Machine-learning estimates, not calculations

Calculations on orthorhombic TiGe₂(010) grown on orthorhombic Cu₂GeTe₃(010) with ML-estimated r²SCAN+rVV10 yield an ideal work of separation (W_sep) of 1 J m⁻².